Y$_3$Ga$_5$ in Cmcm, no. 63 by ML-r²SCAN => bulk resistivity at room temperature 53 μΩ·cm
amorphous SiO$_2$–TiO$_2$ (63 mol% SiO$_2$, 37 mol% TiO$_2$) by ML-r²SCAN (remark: a learned potential made the glass) => predicted electronic gap counting tail states 3.38 eV
I4/mmm In(101) on C2/m BiS2(10-1) by ML-r²SCAN+rVV10 with HSE06 band edges (remark: this method failed a lab check) => electron Schottky barrier 0.37 eV
Ca$_2$AlTaO$_6$ in R3, no. 146, neutral V$_{O}$ defect, O-rich chemical potentials by ML-r²SCAN => formation energy 7.00 eV
Ra$_3$MgIn$_{12}$Se$_{21}$S in C2/c, no. 15 by ML-r²SCAN+rVV10 => E$_f$ -1.01 eV per atom
MgSbS$_2$ in Pnma, no. 62, neutral V$_{Sb}$ defect, Sb-rich chemical potentials by ML-r²SCAN+rVV10 => formation energy 1.25 eV
SiN$_2$ (101) surface in P4$_3$2$_1$2, no. 96 by ML-r²SCAN => VBM depth below vacuum 5.83 eV
K$_2$MgH$_4$ in I4/mmm, no. 139, Na$_{K}$ defect by ML-r²SCAN with HSE06 band edges (remark: further charges may be stable) => E(0/-) - E$_{VBM}$ 4.62 eV
amorphous Ta36Si34Hf30 oxide by ML-r²SCAN (remark: a learned potential made the glass) => zero-frequency dielectric constant 11.0
MoSe2 in P63/mmc, N on Se's site, in the growth that favours it most by ML-r²SCAN+rVV10 with HSE06 band edges (remark: further charges may be stable) => formation energy (E$_F$ = E$_g$/2) 1.12 eV
CaHfO$_3$/PbHfO$_3$, coherently strained to (001)-oriented GdScO$_3$ by an ML model of a dielectric-dependent hybrid + spin-orbit coupling (remark: this method failed a lab check) => ΔE$_v$ (CaHfO$_3$ relative to PbHfO$_3$) -1.10 eV
Ni2Al3 in P-3m1, Al and Ni on each other's sites, charge: 0 by ML-r²SCAN => energy required to interchange two atoms on nearby lattice sites 2.50 eV